| Compound | Symmetry | System | Method | Remark | Result |
|---|---|---|---|---|---|
| SrAcMgAsO6 | P42/mmc | (001) surface | ML-r2SCAN+rVV10 | - | E_surf 1.61 J m-2 |
| HfPd9Ge2 | P4/mmm | - | ML-r²SCAN | - | free-carrier plasma frequency 2.40 eV |
| bilayer GeBi2Se4 | - | - | ML-r2SCAN+rVV10 | this method failed a lab check | interlayer separation energy 0.302 J m-2 |
| LuN(100)/RbTmO2(10-11) stack, lattice match 2 | - | - | ML-r2SCAN+rVV10 with HSE06 band edges | 4f levels left out | ΔE_v (film relative to the substrate) 3.14 eV |
| Ti11Si5 | Amm2 | - | ML-r²SCAN | - | ΔE_f -0.63 eV atom⁻¹ |
| Cd(0001) on SrO(110) (rock salt structure) | - | - | ML-r2SCAN+rVV10 with HSE06 band edges | - | n-SBH 1.53 eV |
| LiTl2AgTe2 | Ibam | (010) surface, from the bulk band edges | ML-HSE | - | VBM depth below vacuum 4.34 eV |
| Ti(Mo) alloy at 750 K | - | - | ML-r²SCAN | - | ΔG_seg at grain boundaries -0.41 eV |